Neither calculated nor measured, every value below is a machine-learned model's estimate of what the named method would find. Some random noise has been added.

The predicted pairwise binding energy for α-quartz SiO2 containing one Zn atom in place of a host Si atom and an extra H atom between lattice sites as nearest neighbours (remark: all defects neutral), using ML-predicted HSE06, is about 6.16 eV.
Note that the ML-predicted HSE06 defect-pair binding energy for the Ge_W substitutional defect immediately neighbouring the Al_W substitutional defect in WS2 (P63/mmc) (remark: all defects neutral) is about 0.8 eV.
For one N atom in place of a host O atom immediately neighbouring substitutional Zn on the Sc site in bixbyite Sc2O3, the ML-predicted HSE06 complex binding energy (sum of the two neutral formation energies minus that of the neutral pair) is 0.4 eV.
Evaluating the binding energy (separated minus paired, all defects neutral) for a defect pair in GaP with the C-on-P substitution next to one Sb atom in place of a host P atom with ML-predicted HSE06 gives 0.4 eV.
The ML-predicted HSE06 pair binding energy for the H_N substitutional defect in the first coordination shell of the As_N substitutional defect in cubic BN (remark: all defects neutral) is 1.5 eV.
What does ML-predicted HSE06 give for the neutral-state binding energy of the first-neighbour pair formed by N occupying one O site and a single F interstitial in SnO? 1.57 eV.
Question: For the 1NN complex of one Bi atom in place of a host La atom with B at an interstitial site in rhombohedral LaAlO3, what is the pair binding strength (energy by which the neutral pair lies below its separate neutral constituents) in ML-predicted HSE06? Answer: 1.69 eV.
[ML-predicted HSE06] The neutral-state binding energy for one Li atom in place of a host Y atom next to an empty O lattice site in Y2O3 (Ia-3) is 7.11 eV.
For a single Si atom replacing Se paired with an interstitial Mo atom at nearest-neighbour distance in WSe2 (P63/mmc), the ML-predicted HSE06 pair binding energy (neutral charge states, negative if unbound) is 2.76 eV.
Based on ML-predicted HSE06, the association energy (energy released on pairing, with all species neutral) for vanadium at an interstitial site and Au substituting for Ga on neighbouring sites in β-Ga2O3 is estimated at 5.27 eV.
ML-predicted HSE06 | TiO2 (P42/mnm) containing the Ti vacancy and the Ru_Ti substitutional defect as nearest neighbours | pair dissociation energy (energy needed to split the neutral pair into isolated neutral defects) | about 2.2 eV
For an extra Zr atom on the monolayer and an adsorbed vanadium atom on neighbouring sites in monolayer WS2, we find the ML-predicted HSE06 defect binding energy (pair and separate parts all uncharged, positive means bound) to be 2.2 eV.
The ML-predicted HSE06 neutral-pair binding energy (positive when the pair is more stable than its separate neutral parts) for a pair of adjacent defects in fluorite CaF2 comprising the Na interstitial and Zr occupying one Ca site is 0.4 eV.
